Values estimated by a neural network for materials that may not exist.

According to ML-r2SCAN meta-GGA, DyCuS2 (Pnma) (at 300 K) has a lattice thermal conductivity κ_pure of isotopically pure material of 1.8 W/mK.